Neural-network predictions (not simulated directly):

According to ML-r2SCAN meta-GGA, Hf2MgPd9 (space group P4/mmm, no. 123) has an interband contribution to ε_2 at 0.5 eV of 30.1.